crystal  functional  remark  work of separation [J m-2]
film of Co(0001) on Ga₂O₃(011̄2) (corundum structure)  ML-r2SCAN+rVV10  this method failed a lab check  1.8
film of Li(110) on CaF₂(111) (fluorite type)  ML-r2SCAN+rVV10  this method failed a lab check  0.4
film of CuZn(110) on Ti₅Si₃(101̄0) (Mn5Si3 type)  ML-r2SCAN+rVV10  this method failed a lab check  3.1
film of Ni(111) on Si₂N₂O(110) (sinoite type)  ML-r2SCAN+rVV10  this method failed a lab check  2.1